Task: estimate the ML-r2SCAN+rVV10 with HSE06 band edges result for 1L-InSe in contact with Ti(10-11) (remark: this method failed a lab check).
Answer: electron Schottky barrier 0.91 eV

Q: What does ML-r2SCAN+rVV10 give for Hg4CdTeSe4 [R3m]?
A: The modulus of rigidity is 12.8 GPa.